Properties predicted by machine learning for real and hypothetical materials (not simulated directly):

At the ML-r2SCAN+rVV10 level, S2I2 (space group Aea2) shows a mean electron mass of 1.41 m_e.
At the ML-r2SCAN level, LaRh2Pt3 (space group Cmmm) shows an energy of formation of -0.69 eV/atom.
At the ML-r2SCAN level, the ordered Mn3Al3Si1.5Ge0.5(001) surface (space group P-42c) shows a work function of 4.29 eV.
At the ML-r2SCAN+rVV10 level, the Ca4SbAs2(110) surface (space group I-42d) shows a work function of 3.69 eV.